Formula	Symmetry	Functional	Remark	Minimum lattice thermal conductivity [W/(m K)]
Ba2 O7 Ti2	#52	ML-DFT-r2SCAN	-	0.95
Pd1 Pt2 Zn4	#166	ML-DFT-r2SCAN	probably metallic, and in good metals electrons carry most of the heat	0.683
Cr7Fe6Ge8	P6/m	ML-DFT-r2SCAN	probably metallic, and in good metals electrons carry most of the heat	1.05
La1 Rb2 Se4 Y1	#10	ML-r²SCAN+rVV10	-	0.458
Bi3 Nd5	#193	ML-r²SCAN+rVV10	probably metallic, and in good metals electrons carry most of the heat	0.407
As3 La4 N1	#65	ML-r²SCAN+rVV10	probably metallic, and in good metals electrons carry most of the heat	0.592
Ba16Zr5Bi5Se2	I-4	ML-r²SCAN+rVV10	probably metallic, and in good metals electrons carry most of the heat	0.285
B1 Co1 Y1	#119	ML-DFT-r2SCAN	probably metallic, and in good metals electrons carry most of the heat	1.06
Be1 Ge2 Zr6	#189	ML-DFT-r2SCAN	probably metallic, and in good metals electrons carry most of the heat	0.93
Mn3SbON3	R3m	ML-DFT-r2SCAN	probably metallic, and in good metals electrons carry most of the heat	0.97
CsRbZr6Te4	Cmcm	ML-DFT-r2SCAN	probably metallic, and in good metals electrons carry most of the heat	0.405
Sr3LaN	Pm-3m	ML-r²SCAN+rVV10	probably metallic, and in good metals electrons carry most of the heat	0.428
Ca1 P2 Si2 Sr1	#99	ML-r²SCAN+rVV10	probably metallic, and in good metals electrons carry most of the heat	0.84
Al1 C1 Sb3	#221	ML-DFT-r2SCAN	probably metallic, and in good metals electrons carry most of the heat	0.712
La2Nb2C3	C2/m	ML-DFT-r2SCAN	probably metallic, and in good metals electrons carry most of the heat	1.02
Mg1 Pt1 Rh1 Zr1	#47	ML-DFT-r2SCAN	probably metallic, and in good metals electrons carry most of the heat	0.733